Surrogate-model predictions

surrogate r2SCAN+rVV10 predicts that V(110) on Ti-terminated Ti$_5$Si$_3$(0001) (Mn5Si3 structure) (remark: this method has passed no lab check, and failed one on pairs that react) has a work of separation of 3.89 J/m².
surrogate r2SCAN+rVV10 predicts that tetragonal Cu$_2$ZnGeSe$_4$(001)/tetragonal ZnGa$_2$Se$_4$(100) has a work of separation of 0.32 J/m².
surrogate r2SCAN+rVV10 gives cubic Pd$_{16}$S$_7$(110)/cubic CdTe(110) (remark: this method failed a lab check: work of separation) a work of separation of 1.48 J/m².
surrogate r2SCAN+rVV10 predicts that P42/mnm IrO2(100) on R-3c InF3(0001) (remark: this method failed a lab check: work of separation) has a work of separation of 0.77 J/m².
surrogate r2SCAN+rVV10 gives Pm-3m TlCl(110) on Ibam SiS2(100) a work of separation of 0.16 J/m².
surrogate r2SCAN+rVV10 predicts that D022 NbGa$_3$(101)/rock-salt TbN(100) (remark: this method failed a lab check: work of separation) has a work of separation of 1.86 J/m².
surrogate r2SCAN+rVV10 gives orthorhombic SrRuO$_3$(010)/bcc Na(100) a work of separation of 2.43 J/m².
surrogate r2SCAN+rVV10 gives cubic YPt$_3$(111)/rhombohedral CaCO$_3$(10$\bar{1}$1) (remark: this method failed a lab check: work of separation) a work of separation of 0.9 J/m².